Formula & Symmetry & Theory & Static dielectric constant \\
\hline
Be1 Br3 Cl7 Li8 & P-1, No. 2 & ML-DFT-r2SCAN & 8.7 \\